Q: What does ML-r²SCAN give for aluminum tantalate (P3121)?
A: The averaged LO-phonon energy ELO is 81 meV.

Q: What does ML-r²SCAN give for TiNbCu2Ge4 (P4mm)?
A: The rms Fermi velocity ⟨v_F²⟩^(1/2) is 4.9 ×10⁵ m/s.

Task: estimate the ML-r²SCAN result for LaFe2AuN (Cmcm).
Answer: C44 49 GPa

Task: estimate the ML-r2SCAN+U result for Rb2NiF4 (I4/mmm).
Answer: max. phononic bandgap width 5 cm^-1

Q: What does ML-HSE06 give for the (001) strontium aluminum fluoride surface (C2/c) (from the bulk band edges)?
A: The conduction band minimum below the vacuum level is 0.5 eV.

Q: What does ML-HSE06+SOC give for an In0.3125Ga0.6875Sb/In0.6875Ga0.3125P0.5Sb0.5 heterostructure, (001) orientation, at the in-plane lattice constant of InAs?
A: The estimated band gap Eg of In0.6875Ga0.3125P0.5Sb0.5 is 0.60 eV.

Task: estimate the ML-r2SCAN and r2SCAN+rVV10 result for Tl5Te2Br (I4/mcm).
Answer: refractive index anisotropy (Δn) 0.07

Task: estimate the ML-r²SCAN result for Y12Ta9Ga11Si (P4mm).
Answer: resistivity × MFP, worst axis 94 ×10⁻¹⁶ Ω m²

Task: estimate the ML-HSE06+SOC result for a Ge0.875Sn0.125/Si0.90625Ge0.09375 heterostructure, (001) orientation, at the in-plane lattice constant of Ge.
Answer: estimated band gap Eg of Si0.90625Ge0.09375 0.49 eV

Q: What does ML-r2SCAN+rVV10 give for CsIrCl4 (C2/m)?
A: The CB1–CB2 separation is 0.4 eV.

Q: What does ML-r²SCAN give for Ag5YF8 (I-4)?
A: The in-plane (ab) hole effective mass is 7 m_e.

Q: What does ML-r²SCAN give for Ba6Mg23N (Fm-3m)?
A: The F_vib(1000 K) is -417 meV per atom.

Q: What does ML-r2SCAN+rVV10 and r2SCAN give for full-Heusler Ba2AuSb?
A: The highest infrared intensity among the vibrational modes is 719 km/mol.

Q: What does ML-r²SCAN give for Na2SrThF8 (I-4)?
A: The mh* (DOS) is 17 m_e.

Q: What does ML-r²SCAN give for La2YRh4Sb3 (P-4m2)?
A: The C11 is 147 GPa.

Task: estimate the ML-r2SCAN shifted to the HSE06 gap result for RbTl2CuS4 (Cmcm).
Answer: birefringence at a wavelength of 589 nm 0.4

Q: What does ML-r²SCAN give for Fr2Rb3Na4Li3F18 (Pm)?
A: The cohesive energy (E_coh) is 3.4 eV per atom.

Q: What does ML-r²SCAN give for Mg4In6O13 (Iba2)?
A: The effective mass of the electron polaron is 0.34 m_e.

Task: estimate the ML-r²SCAN result for Bi2Sb2SiO8 (P1).
Answer: cohesive energy (E_coh) 4.6 eV per atom

Task: estimate the ML-r²SCAN result for MgZr3C4 (I4/mmm).
Answer: F_vib(298 K) 47 meV per atom

Task: estimate the ML-HSE06 result for Sc4O4Se3 (Amm2).
Answer: estimated Eg^SOC 1.4 eV

Task: estimate the ML-r2SCAN+SOC result for Na17Li2Tl6Br25 (C2/m).
Answer: k-linear conduction-band spin-splitting coefficient 0.000 eV Å

Q: What does ML-r²SCAN give for Mg3Pd4Sb4 (Immm)?
A: The C44 is 18 GPa.

Q: What does ML-r²SCAN give for Ca4Si2Ni3Pd9Pt2 (Cmmm)?
A: The volume-specific absorption cross-section σ_abs/V of a small sphere in H₂O (400–700 nm) is 19 μm²/μm³.